Learned estimates of DFT results (not simulated directly).

| Compound | Space group | Method | ρ(300 K) [μΩ cm] |
|---|---|---|---|
| Ta2Cr3Mn | R-3m | ML-r2SCAN | 41.3 |
| HfZrTiNb | P4mm | ML-r2SCAN | 75 |
| Ni₄Ag₂TeRu₂ | P4/mmm | ML-PBEsol + SOC | 23.9 |
| Y3Te2Se4S | C2 | ML-r2SCAN | 27.8 |